# Predictions of a model fitted to DFT for real and hypothetical materials (not first-principles results)

ML-r2SCAN+U run on As₂Mn₆O₂₅Pd₃Ti (P6₃mc) finished: bulk modulus B_0 = 156 GPa